Ga$_{0.625}$In$_{0.375}$As/In$_{0.0625}$Al$_{0.9375}$As$_{0.4375}$Sb$_{0.5625}$ interface on a (001) InP substrate / ML-HSE06+SOC (remark: this method failed a lab check) / electron barrier from the first layer into the second: 0.9 eV
GaAs/Si0.96875Sn0.03125 on GaAs(001) / ML-HSE06+SOC (remark: this method failed a lab check) / electron barrier from the first layer into the second: -0.6 eV
Ga$_{0.125}$In$_{0.875}$As/indium antimonide interface on a (001) InP$_{0.3125}$Sb$_{0.6875}$ substrate / ML-HSE06+SOC (remark: this method failed a lab check) / electron barrier from the first layer into the second: 0.8 eV
Ga$_{0.125}$Al$_{0.875}$Sb/aluminum antimonide interface on a (001) In$_{0.125}$Al$_{0.875}$Sb substrate / ML-HSE06+SOC (remark: this method failed a lab check) / electron barrier from the first layer into the second: 0.0 eV
AlAs0.125Sb0.875/In0.4375Al0.5625Sb on InP(110) / ML-HSE06+SOC (remark: this method failed a lab check) / electron barrier from the first layer into the second: -0.1 eV
Ga$_{0.5}$Al$_{0.5}$As/GaP$_{0.875}$As$_{0.125}$ interface on a (001) GaAs substrate / ML-HSE06+SOC (remark: this method failed a lab check) / electron barrier from the first layer into the second: -0.3 eV
GaP$_{0.3125}$As$_{0.6875}$/magnesium selenide interface on a (001) MgS substrate / ML-HSE06+SOC (remark: this method failed a lab check) / electron barrier from the first layer into the second: 0.2 eV
Zn$_{0.75}$Mg$_{0.25}$O/Ga$_{0.0625}$Al$_{0.9375}$N interface on a (0001) AlN substrate / ML-HSE06+SOC (remark: this method failed a lab check) / electron barrier from the first layer into the second: 1.4 eV
In$_{0.3125}$Ga$_{0.6875}$As$_{0.375}$Sb$_{0.625}$/ZnTe$_{0.5625}$Se$_{0.4375}$ interface on a (001) InP substrate / ML-HSE06+SOC (remark: this method failed a lab check) / electron barrier from the first layer into the second: 0.5 eV
AlSb$_{0.625}$As$_{0.375}$/Hg$_{0.25}$Cd$_{0.75}$S$_{0.125}$Se$_{0.875}$ interface on a (001) GaSb substrate / ML-HSE06+SOC (remark: this method failed a lab check) / electron barrier from the first layer into the second: -1.2 eV
Si0.0625Ge0.9375/In0.25Ga0.75P0.5Sb0.5 on GaAs(001) / ML-HSE06+SOC (remark: this method failed a lab check) / electron barrier from the first layer into the second: 0.2 eV
GaP$_{0.125}$As$_{0.875}$/In$_{0.0625}$Ga$_{0.9375}$As$_{0.625}$Sb$_{0.375}$ interface on a (001) GaAs substrate / ML-HSE06+SOC (remark: this method failed a lab check) / electron barrier from the first layer into the second: 0.0 eV